Learned estimates of DFT results for materials that may not exist:

Within ML-HSE06, NiRbF3 [No. 221] is found to have a predicted band gap of 6.25 eV.
Within ML-DD-r²SCANH with spin-orbit coupling, LiBrGe2Cl6 [No. 205] is found to have a predicted band gap of 6.30 eV.